Predictions of a model fitted to DFT for real and hypothetical materials

## GaAl3O6 in #148, (10-17) facet
an ML model of the study of adsorption in HSE06 (starting from r²SCAN's structures) results
adsorption energy of H by HSE06: 0.26 eV

## TaNiRhGa in #119, (1 0 0) facet
ML-r²SCAN results
work function: 4.50 eV

## TiV2Ir in C2221, (011) surface
ML-r²SCAN results
work function: 3.89 eV

## Hf6CrBi2 in #189, (11-20) facet
ML-r²SCAN+rVV10 results
surface energy: 1.59 J/m²